At the ML-DFT-r2SCAN level, RhIr2Pt6 (#69) shows a plasma frequency of 6.83 eV. At the ML-DFT-r2SCAN level, TaNi3Si2 (#65) shows a plasma frequency of 3.37 eV. At the ML-DFT-r2SCAN level, Th2Ge2AsTe (#129) shows a plasma frequency of 4.11 eV. At the ML-DFT-r2SCAN level, Sc6Ti2Si2Sn (#11) shows a plasma frequency of 1.38 eV. According to ML-DFT-r2SCAN, La4Ga4Al (#86) has a plasma frequency of 1.95 eV. According to ML-DFT-r2SCAN, V63WN64 (Fm-3m) has a plasma frequency of 2.65 eV. At the ML-DFT-r2SCAN level, Ca2Pd5Ni2 (#123) shows a plasma frequency of 3.65 eV. At the ML-DFT-r2SCAN level, Hf4Nb2Ti3C3 (C2/c) shows a plasma frequency of 2.40 eV.